Compound & Symmetry & Case & Functional & Remark & Result \\
\hline
AlSrGe & Pmmm, No. 47 & - & ML-r2SCAN & - & free-carrier plasma frequency 3.7 eV \\
Fm-3m ZrN(100) on F-43m GaN(110) & - & - & ML-r2SCAN+rVV10 with HSE06 band edges & this method failed a lab check & n-type barrier height 0.7 eV \\
LuTaO₄ (11-1)/Ge (110) heterojunction & - & - & ML-r2SCAN+rVV10 with HSE06 band edges & - & valence band discontinuity ΔE_v (positive if higher in LuTaO₄) -4.3 eV \\
Na5Sn3Pd2 & I-4m2 & (114) surface & ML-r2SCAN & - & surface energy 0.5 J m⁻² \\
amorphous 58.2HfO₂-27Nb₂O₅-9.9La₂O₃-5Ga₂O₃ (mol%) & - & - & ML-r2SCAN & a learned potential made the glass & static dielectric constant 20 \\
AlP₀.₅As₀.₅/GaAs, coherently strained to (110)-oriented Al₀.₅₆₂₅Ga₀.₄₃₇₅As & - & - & ML-HSE06 + SOC & this method failed a lab check & conduction band discontinuity ΔE_c (positive if higher in GaAs) 0.0 eV \\
β-Ga₂O₃ (100) covered by RuZn₃ & - & - & ML-r2SCAN with HSE06 band edges & this method failed a lab check & n-type barrier height 0.4 eV \\
fcc Sc & - & As as a dilute alloying solute & ML-r2SCAN & - & ΔH_sol (elemental solute reference) -2.4 eV \\
IrAu₂CuSe₆ & P-31m, No. 162 & - & ML-r2SCAN & - & formation enthalpy -0.1 eV per atom \\
Sr2Bi2O5 & P21/m & F on O's site & ML-r2SCAN with HSE06 band edges & further charges may be stable & (+/0) thermodynamic transition level above the valence band edge 2.7 eV \\
ZnSe₂ (100) covered by TaSe₃ (10-1) & - & - & ML-r2SCAN+rVV10 with HSE06 band edges & this method failed a lab check & n-type barrier height 1.3 eV \\
TiSc₃B₅₀ & I4/mmm, No. 139 & - & ML-r2SCAN & without LO-TO splitting & highest optical phonon frequency at Γ 1219 cm⁻¹ \\
F-terminated diamond (110) covered by LaZn & - & - & ML-r2SCAN & - & specific interfacial energy -5.3 J m⁻² \\
La₀.₅Y₀.₅Al₀.₅Sc₀.₅O₃/K₀.₅Na₀.₅Nb₀.₅Sb₀.₅O₃, coherently strained to (001)-oriented SrTiO₃ & - & - & an ML model of a dielectric-dependent hybrid + SOC & this method failed a lab check & valence band discontinuity ΔE_v (positive if higher in La₀.₅Y₀.₅Al₀.₅Sc₀.₅O₃) 0.3 eV \\
GaB₃H₄O₈ & Fddd, No. 70 & - & ML-r2SCAN+rVV10 & - & shear modulus 31 GPa \\
ZnO (000-1) covered by Ni₃Si & - & - & ML-r2SCAN & - & specific interfacial energy 1.4 J m⁻² \\